1. CaBi2Se4 in Cm: ML-DFT-r2SCAN hole mass 0.68 m_e
2. Rb4U2HgPbI18 in P1: ML-r²SCAN+rVV10 hole mass 5.8 m_e
3. Tb2Zr3MnCo9NiO21 in P-1: ML-r²SCAN+U hole mass 8.6 m_e
4. Zn9GeS10 in C2221: ML-HSE06 + spin-orbit coupling hole mass 1.05 m_e